Surrogate-model predictions

## MAX-phase V₂GaC (0001)/tetragonal RbAgO (110) junction
ML-r²SCAN+rVV10 results
remark: this method failed a lab check: work of separation
work of interfacial separation: 3.1 J m-2

## cubic SrHg (111)/cubic CoSi₂ (111) junction
ML-r²SCAN+rVV10 results
work of interfacial separation: 1.8 J m-2